Estimates, from a fitted model

CaTeAgF5    ML-estimated volume per atom    15.94 Å³
TeO7Cl2    ML-estimated volume per atom    16.60 Å³
SnSmKS4    ML-estimated volume per atom    27.0 Å³
SiV2H18C6O2F4    ML-estimated volume per atom    9.60 Å³
Pt2Al3Eu2    ML-estimated volume per atom    20.6 Å³